These calculated values have been blurred a little, so none is exact.

Within approximate r2SCAN meta-GGA, the segregation energy (from the interior of GaN) for Sc substituting for Al or Ga at the Al₀.₂₅Ga₀.₇₅N/GaN(0001) interface (0.95×10¹⁴ per cm²) comes to about -0.05 eV.
In the case of a film of Pd(001) on orthorhombic perovskite-structured CaZrO₃(001), the electron barrier from approximate r2SCAN+rVV10 with HSE06 band edges is 2.30 eV.
Note that the approximate r2SCAN meta-GGA activation energy of diffusion for Nb migration by the vacancy mechanism in Rh (Fm-3m, fcc, on Rh's site, paired with a vacancy of Rh) is about 4.1 eV.
Our approximate HSE06 hybrid DFT estimate of the partition energy (inside Al0.25Ga0.75As less inside GaAs) for Bi substituting for As at the Al₀.₂₅Ga₀.₇₅As/GaAs(001) heterointerface (1.56×10¹⁴ per cm²) is about -0.01 eV.
As for Ga substituting for Ge or Si at the Si₀.₅Ge₀.₅/Si(001) heterointerface (1.69×10¹⁴ per cm²) (remark: the alloy is an ordered stand-in), the segregation energy (from the interior of Si0.5Ge0.5) with approximate r2SCAN meta-GGA comes out at about 0.06 eV.
In the case of the β-Al₀.₇₅In₀.₅Ga₀.₇₅O₃/β-(Al₀.₃₇₅Ga₀.₆₂₅)₂O₃ heterojunction on a (010) β-Ga₂O₃ substrate, the electron barrier from the first layer into the second from approximate dielectric-dependent hybrid+SOC is about 0.8 eV.
If approximate r2SCAN (VASP, relaxed) is used for the B-doped a-Pt₀.₅₀Si₀.₅₀/Si contact (sample 3, dopant on Si site 1 in plane 4, with 4 Si neighbors), the resulting segregation energy from the bulk is -0.1 eV.
The entry for O substituting for As at the Al₀.₂₅Ga₀.₇₅As/GaAs(001) heterointerface (1.56×10¹⁴ per cm²) records the approximate HSE06 hybrid DFT partition energy (inside Al0.25Ga0.75As less inside GaAs) as about -0.60 eV.
For the hole barrier of the amorphous Lu₀.₉Zr₀.₁O₁.₅₅/GaN interface (remark: a learned potential made the glass), approximate r2SCAN with hybrid band edges yields about 0.65 eV.
What does approximate HSE06 hybrid DFT give for the binding energy (positive if they attract) (N_O(-1) + N_O(-1) → N_O–N_O(-2)) of N on O's site next to N on O's site in InGaZnO4 (P2/m, an ordered alloy)? -0.29 eV.
For the GaAsSb (Sb fraction 0.375)/AlAsP (P fraction 0.4375) heterojunction on a (001) GaAs substrate, we find the approximate HSE06+SOC hole barrier from the first layer into the second to be 1.29 eV.
Going by approximate r2SCAN+rVV10 with HSE06 band edges, the valence offset (film less substrate) for C2/c Bi2Ti4O11(100) on P-3m1 Ge2Sb2Te5(0001) should be -2.00 eV.
Our approximate r2SCAN meta-GGA estimate of the vacancy formation energy for vacancy-assisted diffusion of substitutional Ge on Pt sites in fcc Pt is 0.6 eV.
For a system consisting of a defect pair of the H interstitial and a Cl-on-O substitution in α-Al₂O₃, the approximate HSE06 hybrid DFT metastable transition level above valence band (+2/+1) is 5.80 eV.
In approximate HSE06 hybrid DFT, the migration barrier (within the (0 0 1) plane) associated with Cl hopping between interstitial positions in wurtzite BeO (charge state +1) is 2.19 eV.
The table lists the approximate HSE06 hybrid DFT migration barrier (within the (0 0 1) plane) for Ga hopping between interstitial positions in hexagonal La₂O₃ (charge state +1) as about 1.4 eV.
The migration barrier (in all three dimensions) obtained with approximate HSE06 hybrid DFT for O hopping between interstitial positions in 3C-SiC (charge state 0) (remark: r2SCAN's barrier changed by +0.33 eV from the smaller supercell to the larger, so it may not be converged in the cell's size) is about 3.01 eV.
